Provenance: each value below was estimated by a machine-learned model emulating the named method, and none was calculated or measured. Some random noise has been added.

The bulk-to-interface segregation energy for an interstitial Na atom at an interface site in the PtGe (MnP type)/Si(001) stack (remark: an idealized interface), according to ML-predicted r2SCAN, is -1.3 eV.
ML-predicted r2SCAN energy of segregation (dopant at the optimal interface site minus dopant in the semiconductor) for a single Al atom replacing Si where AuGa meets SiGe(110) (remark: an idealized interface): -0.92 eV.
Checked the ML-predicted r2SCAN segregation energy for the VSi2/SiGe(001) interface with an interstitial H atom (remark: an idealized interface) and got about -2.2 eV.
Entry for one Li atom in an interstitial position placed at the Ni-on-Si(001) interface (remark: an idealized interface): ML-predicted r2SCAN energy of segregation (dopant at the optimal interface site minus dopant in the semiconductor) = -1.3 eV.
We consider substitutional Al on the Si site at the buried interface of Sr (fcc)-covered Si(111) (remark: an idealized interface), for which the ML-predicted r2SCAN interface segregation energy is -1.3 eV.
For one S atom in an interstitial position sitting between the WC film and the Si(111) surface (remark: an idealized interface), the bulk-to-interface segregation energy at the ML-predicted r2SCAN level of theory is -1.96 eV.
Result for one Ru atom in an interstitial position where ScPd3 meets Si(001) (remark: an idealized interface), ML-predicted r2SCAN level, interfacial segregation energy (energy at the preferred interface site, taking the semiconductor interior as zero): -2.54 eV.
Q: What is the ML-predicted r2SCAN interfacial segregation energy for P substituting for Si at the interface of Si(001) with an overlayer of TiCu (remark: an idealized interface)? A: -1.3 eV.
